Surrogate-model predictions

surrogate r2SCAN+rVV10 gives YbHg(111) [Pm-3m] with a FeNi3(111) [Pm-3m] overlayer an ideal work of separation of 2.6 J m-2.